Estimates, from a fitted model

For each compound: ML-estimated band gap E_g [eV]; ML-estimated bulk modulus K [GPa]; ML-estimated hardness [GPa]; ML-estimated optical dielectric constant
cesium arsenic bromide (P-3m1, #164) | 2.6 13.1 0.62 4.6
CsInW2O6 (Pnma, #62) | 1.3 111 9.1 5.1
Rb2TiCu2S1.6Te2.4 | 1.5 27.6 2.36 6.0
Rb2NaFeCl6 | 2.2 22.5 1.12 3.0
InAgGeSe4 | 1.7 33.8 2.23 7.4
diphosphorus trisulfide | 3.1 13.7 0.53 5.7
Sr3ScRhO6 | 2.7 136 8.5 4.4
Ga1.2Sb0.8Se0.3 | 0.77 57 4.06 13
Cs3Sb4BO13 | 3.5 89 5.7 3.2
Sm2MnNi0.9Cu0.1O6 | 1.5 174 10.7 5.4
IOsOCl | 0.9 39.0 2.49 12
Lu2FeGaO5.16Se0.84 | 1.8 143 7.0 4.5
Ga0.995S0.995B0.008Ge0.002 | 2.6 31.4 2.08 6.5
AlCsHgSe3 | 2.4 20.2 1.11 4.9
Cd0.68Mg0.32Te | 2.1 39.6 0.89 6.2
Hf2Mg6Sn3Se16 | 1.4 48.4 2.33 7.6
K4RbFeO4 | 2.3 39.9 1.61 3.0
CuZnAlSe3 | 2.5 70 2.68 6.1
RbHgBr3 | 3.0 19.2 0.407 3.6
BiMgO(PO4) (P-1, #2) | 4.0 80 5.3 3.5
ZnBi2S5.85O0.15 (P42/mnm, #136) | 1.1 48.5 1.74 10
Eu2PbO4 | 3.0 97 5.5 5.1
K2CdGeTe4 | 1.4 17.9 1.04 6.8
Na2Sb | 0.74 21.2 1.25 8
RbErSiS4 | 3.6 28.5 2.43 4.5
CaSi2B1.94Al0.06O8 | 8.1 110 10.2 2.6
Ba3Ge1.53Bi1.47Se8 (Pnma, #62) | 1.4 37.1 1.82 7.8
CuCr(CO3)2 | 2.7 102 6.3 4.0
LaTm2MoN5 | 1.6 134 10.3 7.7
HfSeTe | 0.47 34.7 1.48 11
Ca2TbInTe5 | 1.3 34.1 1.94 7.8
Eu0.8Cu2GePb0.2S4 | 2.1 63 3.06 7.1